A fitted model's guesses for materials that may not exist (not first-principles results).

With ML-r²SCAN, we obtain for rhombohedral Ca3ZnSc3Po8 in R-3m a sunlight absorbed by an opaque piece of 68.3 %.
With ML-r²SCAN, we obtain for hexagonal intermetallic Y3Rh2In4 in P-6 a sunlight absorbed by an opaque piece of 45.5 %.
Calculations on cubic intermetallic Sc2RuIr in Fm-3m with ML-r²SCAN yield a sunlight absorbed by an opaque piece of 40.1 %.
With ML-r²SCAN, we obtain for Ge2Cu2B in Cmcm a sunlight absorbed by an opaque piece of 34.8 %.
Calculations on NbInBi in Ibam with ML-r²SCAN yield a sunlight absorbed by an opaque piece of 46.9 %.
Calculations on tetragonal sodium iridium germanide (NaIrGe) in P4/nmm with ML-r²SCAN yield a sunlight absorbed by an opaque piece of 55.2 %.
With ML-r²SCAN, we obtain for La3Ru2C7 in Cmmm a sunlight absorbed by an opaque piece of 52.9 %.
With ML-r²SCAN, we obtain for monoclinic Y4TeOAu2 in P2/m a sunlight absorbed by an opaque piece of 52.0 %.
With ML-r²SCAN, we obtain for tetragonal intermetallic HfZn6InAu5 in I41/amd a sunlight absorbed by an opaque piece of 30.7 %.
Calculations on CuMgRhAl in I-4m2 with ML-r²SCAN yield a sunlight absorbed by an opaque piece of 32.5 %.
With ML-r²SCAN, we obtain for rhombohedral ScTi2NbCdRh in R3m a sunlight absorbed by an opaque piece of 39.4 %.
With ML-r²SCAN, we obtain for YNiSc2 in Cmmm a sunlight absorbed by an opaque piece of 43.8 %.
Calculations on Sc4NbAgAl2 in P1 with ML-r²SCAN yield a sunlight absorbed by an opaque piece of 43.6 %.
Calculations on tetragonal intermetallic Mg2Zr2Ti in I4/mmm with ML-r²SCAN yield a sunlight absorbed by an opaque piece of 35.0 %.
Calculations on Mn3CrCu3Ni8Ir in P2/m with ML-r²SCAN yield a sunlight absorbed by an opaque piece of 35.0 %.
With ML-r²SCAN, we obtain for orthorhombic intermetallic Sr2CuIn3 in Pmm2 a sunlight absorbed by an opaque piece of 40.2 %.
Calculations on orthorhombic intermetallic BaVAl3 in Pnma with ML-r²SCAN yield a sunlight absorbed by an opaque piece of 47.9 %.
Calculations on orthorhombic cesium zirconium selenide (CsZr18Se20) in Pmm2 with ML-r²SCAN yield a sunlight absorbed by an opaque piece of 54.4 %.
Calculations on rhombohedral scandium rhodium silver carbide (Sc2RhAgC) in R-3m with ML-r²SCAN yield a sunlight absorbed by an opaque piece of 47.9 %.
Calculations on rhombohedral intermetallic MgTiNi2Sn2 in R3m with ML-r²SCAN yield a sunlight absorbed by an opaque piece of 50.2 %.
With ML-r²SCAN, we obtain for Ba3Mn16Al2Zn4Ni2 in Amm2 a sunlight absorbed by an opaque piece of 45.2 %.
Calculations on Ni12Ta3Sb in P4/mmm with ML-r²SCAN yield a sunlight absorbed by an opaque piece of 39.4 %.
With ML-r²SCAN, we obtain for tetragonal Sb2NbSi in P4/mmm a sunlight absorbed by an opaque piece of 43.3 %.
Calculations on orthorhombic intermetallic CrCo5 in Cmmm with ML-r²SCAN yield a sunlight absorbed by an opaque piece of 33.1 %.